formula; functional; remark; energy of formation from the elements [eV atom⁻¹]
amorphous Te33Ca31Sb29S7; ML-r²SCAN+rVV10; a learned potential made the glass; -0.73